a-Al2O3-MgO (49.6 mol% MgO, balance Al2O3) was studied in ML-r2SCAN with HSE06's shift (remark: a learned potential made the glass; this method failed a lab check), where its predicted optical band gap (Tauc) equals 5.06 eV.

Within ML-r2SCAN with HSE06's shift, a-SiO2-MgO-Al2O3-ZnO (30.9 mol% MgO, 14.3 mol% Al2O3 and 6.9 mol% ZnO, balance SiO2) (remark: a learned potential made the glass; this method failed a lab check) is found to have a predicted optical band gap (Tauc) of 5.46 eV.